Estimated by a model fitted to DFT

VN(100) [Fm-3m] grown on PtCoO2(11-20) [R-3m] by surrogate r²SCAN+rVV10 -> ideal work of separation 2.36 J/m2
Co(111) [Fm-3m] grown on PdTe(0001) [P63/mmc] by surrogate r²SCAN+rVV10 -> ideal work of separation 2.41 J/m2
YbIn(110) [Pm-3m] grown on MoB2(10-11) [R-3m] by surrogate r²SCAN+rVV10 -> ideal work of separation 3.12 J/m2
OsAl2(001) [I4/mmm] grown on CaCN2(11-20) [R-3m] by surrogate r²SCAN+rVV10 -> ideal work of separation 1.2 J/m2
P-3m1 Ta2C(01-11) on Fm-3m Cu(111) by surrogate r²SCAN+rVV10 -> ideal work of separation 3.4 J/m2
Nb3Te(111) [Pm-3n] grown on Cr2AlC(0001) [P63/mmc] by surrogate r²SCAN+rVV10 -> ideal work of separation 4.04 J/m2
Cu2SnTe3(101) [Imm2] grown on NbSb2(10-1) [C2/m] by surrogate r²SCAN+rVV10 -> ideal work of separation 0.76 J/m2
Cr3C2(001) [Pnma] grown on HfIr3(110) [Pm-3m] by surrogate r²SCAN+rVV10 -> ideal work of separation 5.37 J/m2